Machine-learning estimates for real and hypothetical materials:

ML-r²SCAN+U and HSE06 gives Ni2CuCa2F10 (Cmc2_1, #36) an elastic modulus c11 of 148 GPa.
ML-r2SCAN meta-GGA predicts that In5ScHo5CaS12 (P-1, #2) has an elastic modulus c11 of 91 GPa.
ML-r²SCAN+U predicts that Co3GeP4O16 (P1, #1) has an elastic modulus c11 of 116 GPa.
ML-r²SCAN+rVV10 predicts that B12H8CaN2S6 (P2_1/c, #14) has an elastic modulus c11 of 40 GPa.
ML-r2SCAN meta-GGA gives Sc3Pd4W (C2/m, #12) an elastic modulus c11 of 208 GPa.
ML-r2SCAN meta-GGA gives Y4Ge5In (C2/m, #12) an elastic modulus c11 of 134 GPa.
ML-r²SCAN+rVV10 gives In2Te3Se2 (P6_3mc, #186) an elastic modulus c11 of 62 GPa.
ML-r²SCAN+rVV10 predicts that Er3Ge5Te5As3 (C2/c) has an elastic modulus c11 of 94 GPa.
ML-r2SCAN meta-GGA predicts that IrZr4Te3 (R-3m, #166) has an elastic modulus c11 of 129 GPa.
ML-r2SCAN meta-GGA gives Zr9Mg3Sr3RbO4 (Cmcm, #63) an elastic modulus c11 of 115 GPa.
ML-r²SCAN+U gives Ir4BiSn3Cr4O24 (C2/m, #12) an elastic modulus c11 of 415 GPa.
ML-r2SCAN meta-GGA gives AlNb4C2As (P-6m2, #187) an elastic modulus c11 of 325 GPa.
ML-r2SCAN meta-GGA predicts that AuAg3Sr4 (Pmm2, #25) has an elastic modulus c11 of 47 GPa.
ML-r2SCAN meta-GGA predicts that MoGaGe (P3212) has an elastic modulus c11 of 333 GPa.
ML-r2SCAN meta-GGA predicts that ZnPd5 (C2/m) has an elastic modulus c11 of 240 GPa.
ML-r2SCAN meta-GGA predicts that Tb3Ca (Pmmn, #59) has an elastic modulus c11 of 63 GPa.
ML-r2SCAN meta-GGA gives RuGaHf (Cmcm, #63) an elastic modulus c11 of 288 GPa.
ML-r2SCAN meta-GGA predicts that TiZrCu2 (P4/mmm) has an elastic modulus c11 of 171 GPa.
ML-r2SCAN meta-GGA predicts that TaO (Pm-3m) has an elastic modulus c11 of 590 GPa.
ML-r2SCAN meta-GGA gives Sn2ZnLa6S14 (P3, #143) an elastic modulus c11 of 99 GPa.
ML-r2SCAN meta-GGA predicts that KAgHfTe3 (P-1) has an elastic modulus c11 of 42 GPa.
ML-r2SCAN meta-GGA predicts that Ag3Sr4P (Cmm2, #35) has an elastic modulus c11 of 58 GPa.
ML-r²SCAN+U gives VAlMn6O16 (I-4, #82) an elastic modulus c11 of 282 GPa.
ML-r2SCAN meta-GGA predicts that In2Co3Nb (P4/mmm, #123) has an elastic modulus c11 of 204 GPa.